Learned estimates of DFT results (not simulated directly)

Compound & Space group & Theory & Remark & Result \\
\hline
W₃Al₂Ge₄(112̄) slab & C2 & ML-r2SCAN & - & work function 4.50 eV \\
bilayer GaSiTe & - & ML-r²SCAN+rVV10 & this method failed a lab check & work of separation 0.255 J/m² \\
C₁₄H₁₉N₂O₂ & R3 & ML-r2SCAN & - & hole mass 14.5 m_e \\
Ti₆Al₄In₃N₈O₆ & R3̄m & ML-r2SCAN & - & estimated band gap 0.00 eV \\